orthorhombic La3Zn3Sb3PdO17 [Fdd2, #43] by ML-r2SCAN meta-GGA => hole eff. mass 6.2 m_e
AuGe16F31 [Pm] by ML-r2SCAN+rVV10 => hole eff. mass 5.9 m_e
triclinic Cr5Ag4O17 [P-1, #2] by ML-r2SCAN meta-GGA => hole eff. mass 6.3 m_e
K4Ba4NpBiO12 [R-3m] by ML-r2SCAN meta-GGA => hole eff. mass 7.6 m_e
rhombohedral Rb2CdSe2O6 [R-3m, #166] by ML-r2SCAN meta-GGA => hole eff. mass 8.5 m_e
monoclinic Zn2CuAsO6 [C2/c, #15] by ML-r2SCAN meta-GGA => hole eff. mass 4.2 m_e
orthorhombic PtSn7Mn4O12 [Pnma, #62] by ML-r2SCAN+rVV10 => hole eff. mass 2.18 m_e
monoclinic C10H8I2N2Zn [C2/c, #15] by ML-r2SCAN+rVV10 => hole eff. mass 4.0 m_e
triclinic Ag3MgSr2Se3F3 [P-1, #2] by ML-r2SCAN meta-GGA => hole eff. mass 1.00 m_e
Ag12GePb2S12 [Pnma] by ML-r2SCAN meta-GGA => hole eff. mass 1.59 m_e
monoclinic C12F8B2Br2 [C2/m, #12] by ML-r2SCAN+rVV10 => hole eff. mass 3.2 m_e
cubic NiCeF6 [Fm-3m, #225] by ML-r2SCAN+U => hole eff. mass 8.2 m_e